Surrogate-model predictions

- I-42d CuInTe2(110) on R-3 ZnSnF6(01-12): estimated r2SCAN+rVV10 work of separation per unit area 0.3 J/m^2
- molybdenum monoboride (001) (I4_1/amd) covered by hafnium (10-11) (P6_3/mmc): estimated r2SCAN+rVV10 work of separation per unit area 4.8 J/m^2
- I4/mcm Ta2Si(211) on Fm-3m NbC(100): estimated r2SCAN+rVV10 work of separation per unit area 3.1 J/m^2
- Cmcm ScGe2(010) on Fm-3m Rh(100): estimated r2SCAN+rVV10 work of separation per unit area 5 J/m^2
- PdHg (101) (P4/mmm) covered by Co2MnSi (111) (Fm-3m): estimated r2SCAN+rVV10 work of separation per unit area 2.8 J/m^2
- neodymium oxyselenide (01-11) (P-3m1) covered by YPd3 (100) (Pm-3m): estimated r2SCAN+rVV10 (remark: this method failed a lab check: work of separation) work of separation per unit area 1.4 J/m^2
- tungsten trioxide (001) (P4/nmm) covered by lanthanum gallate (001) (Pnma): estimated r2SCAN+rVV10 work of separation per unit area 1.1 J/m^2
- potassium hexachloroplatinate (111) (Fm-3m) covered by hafnium silicate (100) (I4_1/amd): estimated r2SCAN+rVV10 work of separation per unit area 0.6 J/m^2
- Pnma BaH2(001) on I4/mmm Ba2ZnN2(101): estimated r2SCAN+rVV10 work of separation per unit area 1.2 J/m^2
- P4/mmm MnPd(110) on Fm-3m YH2(110): estimated r2SCAN+rVV10 work of separation per unit area 2.1 J/m^2
- magnesium (0001)/zinc tungstate (010) (wolframite type) stack: estimated r2SCAN+rVV10 (remark: this method failed a lab check: a work of adhesion's change between two substrates) interface separation energy 1.1 J/m^2
- magnesium telluride (10-10) (P6_3mc) covered by praseodymium nitride (100) (Fm-3m): estimated r2SCAN+rVV10 work of separation per unit area 0.6 J/m^2
- Pm-3m NdZn(110) on P4/mbm Mo3B2(201): estimated r2SCAN+rVV10 work of separation per unit area 3.4 J/m^2
- P21/m Ir4Si5(001) on P-3m1 Ag2F(01-11): estimated r2SCAN+rVV10 work of separation per unit area 2.4 J/m^2
- sodium arsenide (10-10) (P6_3/mmc) covered by niobium (110) (Im-3m): estimated r2SCAN+rVV10 (remark: this method failed a lab check: work of separation) work of separation per unit area 1.2 J/m^2
- niobium disilicide (10-10) (P6_222) covered by tungsten ditelluride (001) (Pmn2_1): estimated r2SCAN+rVV10 work of separation per unit area 1.3 J/m^2